Cs₂₀Nb₄Br₇ClO₁₆ in #38
functional: ML-r²SCAN shifted to the HSE06 gap
long-wavelength birefringence: 0.0064